Estimated by a model fitted to DFT

We ran ML-HSE06 on Sr in interstitial configuration with charge +2 in Al2O3 in C2/m (θ-phase) and found that its migration enthalpy is 1.06 eV.
We ran ML-r2SCAN on migration of interstitial Pd in ZrO2 in P42/nmc (tetragonal, charge +2) and found that its energy barrier for diffusion (excluding formation) is 2.08 eV.
When the La_Hf-Mn_Hf complex in monoclinic HfO2 in P21/c is calculated with ML-HSE06 (remark: shallow levels aren't counted), the -2/-3 level relative to the VBM is 3.22 eV.
We ran ML-HSE06 on the Cl_C-C_i complex in cubic diamond (C) and found that its binding energy (positive if they attract) (Cl_C(0) + C_i(-1) → Cl_C–C_i(-1)) is 6.47 eV.